| Formula | Symmetry | Functional | Bulk elastic modulus [GPa] |
|---|---|---|---|
| ordered ZrNi2In0.5Ga0.5 | #164 | ML-r²SCAN | 155 |
| ordered In0.5Ga0.5Ag | #160 | ML-r2SCAN+rVV10 | 77 |
| C13H10FNO | #2 | ML-r²SCAN | 11.6 |
| In2S6Te | #12 | ML-r2SCAN+rVV10 | 34.2 |